ML estimates for possibly hypothetical materials (not calculations).

crystal & functional & result \\
\hline
MgTiO$_{3}$(01-12)/HfO$_{2}$(101) (P4$_{2}$/mnm) interface & ML-r2SCAN+rVV10 with HSE06 band edges & valence band discontinuity ΔE$_{v}$ (positive if higher in MgTiO$_{3}$) -0.66 eV \\
K$_{2}$S(111)/BaSnO$_{3}$(100) interface & ML-r2SCAN+rVV10 with HSE06 band edges & valence band discontinuity ΔE$_{v}$ (positive if higher in K$_{2}$S) 0.96 eV \\
hexagonal MoTe$_{2}$(0001)/Cu$_{2}$SiSe$_{3}$(010) interface & ML-r2SCAN+rVV10 with HSE06 band edges & valence band discontinuity ΔE$_{v}$ (positive if higher in MoTe$_{2}$) 0.36 eV \\
BeSe(100)/WSe$_{2}$(0001) interface & ML-r2SCAN+rVV10 with HSE06 band edges & valence band discontinuity ΔE$_{v}$ (positive if higher in BeSe) -0.11 eV \\
PtS(112)/BaMg$_{2}$P$_{2}$(0001) interface & ML-r2SCAN+rVV10 with HSE06 band edges & valence band discontinuity ΔE$_{v}$ (positive if higher in PtS) 0.27 eV \\
CuPN2(100)/K2PtCl6(111) & ML-r2SCAN+rVV10 with HSE06 band edges & valence band discontinuity ΔE$_{v}$ (positive if higher in CuPN$_{2}$) 1.30 eV \\
Ge$_{2}$ON$_{2}$(110)/InS(101) interface & ML-r2SCAN+rVV10 with HSE06 band edges & valence band discontinuity ΔE$_{v}$ (positive if higher in Ge$_{2}$ON$_{2}$) -1.72 eV \\
XeF$_{3}$(010)/ZnTe(100) interface & ML-r2SCAN+rVV10 with HSE06 band edges & valence band discontinuity ΔE$_{v}$ (positive if higher in XeF$_{3}$) -2.67 eV \\
Xe(100)/Te(10-10) interface & ML-r2SCAN+rVV10 with HSE06 band edges & valence band discontinuity ΔE$_{v}$ (positive if higher in Xe) -3.43 eV \\
hexagonal BN(0001)/CaMoO$_{4}$(101) interface, lattice match 4 & ML-r2SCAN+rVV10 with HSE06 band edges & valence band discontinuity ΔE$_{v}$ (positive if higher in BN) 0.31 eV \\
GaSb(110)/ScNiBi(110) interface & ML-r2SCAN+rVV10 with HSE06 band edges & valence band discontinuity ΔE$_{v}$ (positive if higher in GaSb) -0.51 eV \\
Ca$_{4}$As$_{2}$O(101)/BeS(111)B interface & ML-r2SCAN+rVV10 with HSE06 band edges & valence band discontinuity ΔE$_{v}$ (positive if higher in Ca$_{4}$As$_{2}$O) 1.79 eV \\